{"formula": "Zn₂In₂NbN₅", "sg": "#4", "xc": "ML-r²SCAN shifted to the HSE06 gap", "refractive index along the c axis at 589 nm": 2.66}
{"formula": "TiZn₄Pd₇Pt₃Au₂", "sg": "#119", "xc": "ML-r2SCAN", "heat of formation with spin-orbit effects included [eV atom⁻¹]": -0.46}